Neural-network predictions for possibly hypothetical materials (not first-principles results):

* WO(AsO4) (space group C2/c): ML-hybrid DFT (HSE06) estimated band gap 1.3 eV
* EuGdAs2O8 (space group I-4m2): ML-hybrid DFT (HSE06) estimated band gap 3.6 eV
* ZnAg3K3F8 (space group R-3m, No. 166): ML-hybrid DFT (HSE06) estimated band gap 4.0 eV
* TiHfScZnO6 (space group R3, No. 146): ML-hybrid DFT (HSE06) estimated band gap 2.6 eV